Approximate values from a learned model for possibly hypothetical materials (not first-principles results)

Ta<sub>2</sub>Sn<sub>2</sub>Se<sub>5</sub> (space group P6<sub>3</sub>22, hexagonal), V<sub>Se</sub><sup>0</sup>, Se-rich
functional: ML-r²SCAN
E<sub>f</sub>: 2.87 eV

NaLiLa<sub>2</sub>Co<sub>2</sub>C<sub>12</sub>N<sub>12</sub> (space group P2<sub>1</sub>2<sub>1</sub>2<sub>1</sub>, orthorhombic)
functional: ML-HSE06
optical permittivity ε<sub>opt</sub>: 2.81

CaB3N3Se (space group P-1)
functional: ML-HSE06
predicted electronic band gap: 3.36 eV

Fe<sub>8</sub>H<sub>16</sub>Cl<sub>2</sub>O<sub>6</sub> (space group P2<sub>1</sub>/c, monoclinic)
functional: ML-HSE06
predicted electronic band gap: 2.45 eV

WCu<sub>2</sub>Ag (space group P4/mmm, tetragonal)
functional: ML-r²SCAN
E<sub>f</sub>: 0.21 eV atom⁻¹

bilayer NbPS<sub>4</sub>
functional: ML-r²SCAN+rVV10
remark: this method failed a lab check
separation energy per unit area: 0.257 J/m2

1L Bi<sub>2</sub>Se<sub>3</sub>/ZrC (100)
functional: ML-r²SCAN+rVV10 with HSE06 band edges
remark: this method failed a lab check
φ<sub>Bn</sub>: -0.85 eV

In<sub>0.75</sub>Ga<sub>0.25</sub>As<sub>0.5625</sub>P<sub>0.4375</sub>/AlAs<sub>1−x</sub>Sb<sub>x</sub> (x = 0.4375) (substrate: AlP(001))
functional: ML-HSE06 with spin–orbit coupling
remark: this method failed a lab check
conduction band offset ΔE<sub>c</sub> (positive if lower in the first layer): 0.04 eV